compound	symmetry	method	electron-phonon resistivity at 300 K [μΩ-cm]
PFeW6	P4/mmm	ML-DFT-PBEsol	29.8
cubic ordered Ti0.75Zr0.25N	Pm-3m, cubic	ML-DFT-PBEsol	16.7
Ba2Au5Sn3	Ibam	ML-DFT-r2SCAN	87
trigonal La4Mg24In3Ga8Au6	P-3m1, trigonal	ML-DFT-r2SCAN	38.9